Surrogate-model predictions

Crystal; Symmetry; System; Theory; Remark; Result
hexagonal boron nitride; -; pair made of zirconium substituting for boron and silver substituting for boron; estimated hybrid DFT (HSE06); shallow levels aren't counted; trap level Et − Ev (-1/-2) 5.09 eV
rhombohedral lanthanum aluminium oxide; R-3c; pair made of a hydrogen interstitial and a beryllium interstitial; surrogate hybrid DFT (HSE06); -; binding energy (positive = bound) for Be_i (q = +2) + H_i (q = +1) -> (Be_i–H_i) (q = +3) -0.08 eV
monoclinic HfO2; P21/c; Si on O's site next to Zr on Hf's site; ML-predicted hybrid DFT (HSE06); -; binding energy (positive = bound) for neutral defects 0.16 eV
alpha-Al2O3; R-3c; Ge on Al's site next to S on O's site; ML-hybrid DFT (HSE06); shallow levels aren't counted; trap level Et − Ev (+1/-1) 5.55 eV
indium gallium zinc oxide; P2/m; pair made of tin substituting for indium and silicon substituting for oxygen, compositionally ordered alloy; ML-estimated hybrid DFT (HSE06); -; binding energy (positive = bound) for Si_O (q = -2) + Sn_In (q = +1) -> (Si_O–Sn_In) (q = -1) 1.12 eV
ordered Hf0.5Zr0.5O2; Pc; pair made of indium substituting for hafnium and iodine substituting for oxygen, compositionally ordered alloy; ML-predicted hybrid DFT (HSE06); shallow levels aren't counted; trap level Et − Ev (+4/+2) 0.79 eV
cubic diamond (carbon); -; pair made of a substitutional zinc impurity and a substitutional nitrogen impurity; ML-estimated hybrid DFT (HSE06); shallow levels aren't counted; trap level Et − Ev (+1/0) 0.74 eV
zinc-blende ZnSe; F-43m; interstitial Fe next to interstitial H; estimated hybrid DFT (HSE06); shallow levels aren't counted; trap depth Ec − Et (+1/0) 0.97 eV
HfSiO4; I41/amd; F on O's site next to Se on O's site; ML-hybrid DFT (HSE06); shallow levels aren't counted; trap level Et − Ev (+1/-1) 5.31 eV
wurtzite beryllium monoxide; -; yttrium interstitial migration, 1+ charge state; ML-DFT (r2SCAN); -; migration barrier 1.13 eV
elemental silicon; -; niobium–vacancy pair; surrogate hybrid DFT (HSE06); -; binding energy (positive = bound) for Fermi level at the conduction band minimum 2.35 eV
gallium monoarsenide; -; pair made of a potassium interstitial and a gallium vacancy; surrogate hybrid DFT (HSE06); shallow levels aren't counted; trap level Et − Ev (0/-1) 0.13 eV
2H-moly disulfide; P63/mmc; pair made of rhenium substituting for molybdenum and lithium substituting for molybdenum; estimated hybrid DFT (HSE06); -; binding energy (positive = bound) for Li_Mo (q = -1) + Re_Mo (q = +1) -> (Li_Mo–Re_Mo) (q = 0) 0.71 eV
β-Si3N4; P63/m; Ga on N's site next to In on Si's site; ML-hybrid DFT (HSE06); shallow levels aren't counted; trap level Et − Ev (+3/+2) 0.84 eV
gallium mononitride; -; iron interstitial migration, 3+ charge state; ML-DFT (r2SCAN); -; migration barrier 1.65 eV
rutile SnO2; P42/mnm; Al on Sn's site next to Cu on Sn's site; ML-hybrid DFT (HSE06); -; binding energy (positive = bound) for Al_Sn (q = -1) + Cu_Sn (q = 0) -> (Al_Sn–Cu_Sn) (q = -1) 0.65 eV
bixbyite diindium trioxide; -; pair made of copper substituting for indium and arsenic substituting for oxygen; ML-predicted hybrid DFT (HSE06); -; binding energy (positive = bound) for As_O (q = +5) + Cu_In (q = -1) -> (As_O–Cu_In) (q = +4) 3.93 eV
WSe2; P63/mmc; Br migration by the interstitial mechanism, bulk 2H, charge -1; estimated DFT (r2SCAN); -; migration barrier 1.09 eV
monoclinic gallium sesquioxide; -; pair made of a gallium interstitial and arsenic substituting for gallium; estimated hybrid DFT (HSE06); shallow levels aren't counted; trap level Et − Ev (+1/-1) 4.15 eV
α-calcium difluoride; -; pair made of beryllium substituting for calcium and aluminum substituting for calcium; ML-predicted hybrid DFT (HSE06); shallow levels aren't counted; trap level Et − Ev (+2/+1) 1.05 eV
argutite (germanium(IV) oxide); -; pair made of copper substituting for germanium and chlorine substituting for oxygen; ML-predicted hybrid DFT (HSE06); -; binding energy (positive = bound) for Cl_O (q = +1) + Cu_Ge (q = 0) -> (Cl_O–Cu_Ge) (q = +1) 1.05 eV
hexagonal La2O3; P-3m1; C on O's site next to interstitial Mn; estimated hybrid DFT (HSE06); shallow levels aren't counted; trap level Et − Ev (0/-1) 3.57 eV
indium monophosphide; -; pair made of manganese substituting for indium and carbon substituting for phosphorus; ML-hybrid DFT (HSE06); -; binding energy (positive = bound) for Fermi level in the middle of the gap -0.13 eV
orthorhombic disilicon dinitride oxide; -; molybdenum interstitial migration, 3+ charge state; ML-predicted DFT (r2SCAN); -; migration barrier 0.95 eV
2H-WS2; P63/mmc; Al on W's site next to Se on S's site; estimated hybrid DFT (HSE06); -; binding energy (positive = bound) for Al_W (q = -3) + Se_S (q = 0) -> (Al_W–Se_S) (q = -3) -0.07 eV
germanium; -; phosphorus interstitial migration, 1+ charge state; ML-hybrid DFT (HSE06); -; migration barrier 0.48 eV
3C-carborundum; -; pair made of beryllium substituting for silicon and arsenic substituting for carbon; surrogate hybrid DFT (HSE06); -; binding energy (positive = bound) for As_C (q = +1) + Be_Si (q = -1) -> (As_C–Be_Si) (q = 0) 1.54 eV
monoclinic zirconium(IV) oxide; P21/c; pair made of barium substituting for zirconium and boron substituting for zirconium; surrogate hybrid DFT (HSE06); -; binding energy (positive = bound) for B_Zr (q = -1) + Ba_Zr (q = -2) -> (B_Zr–Ba_Zr) (q = -3) 0.89 eV
gallium(III) antimonide; -; pair made of a lithium interstitial and an antimony vacancy; ML-hybrid DFT (HSE06); shallow levels aren't counted; trap level Et − Ev (-1/-2) 0.69 eV
zinc blende boron monoarsenide; -; hydrogen interstitial migration, 1+ charge state; estimated hybrid DFT (HSE06); -; migration barrier 0.62 eV
Cu2O; Pn-3m; La on Cu's site next to interstitial H; estimated hybrid DFT (HSE06); shallow levels aren't counted; trap depth Ec − Et (+2/+1) 1.78 eV
quartz (silicon(IV) oxide); P3221; pair made of potassium substituting for silicon and cadmium substituting for silicon; ML-hybrid DFT (HSE06); -; binding energy (positive = bound) for Fermi level in the middle of the gap -0.8 eV